Al0.81Si0.19O1.007N0.392 glass
functional: an ML model of a learned potential
density: 2.92 g/cc

amorphous Hf56Nb24Sr20 oxide
functional: ML-r2SCAN meta-GGA
remark: a learned potential made the glass
DC dielectric constant: 17.9

TlIn3P4 (P-43m), (100) surface, from the bulk band edges
functional: ML-r2SCAN+rVV10
E_vac − E_VBM: 4.96 eV

Ge21As34S45 glass
functional: ML-r2SCAN+rVV10
remark: a learned potential made the glass
density: 3.49 g/cc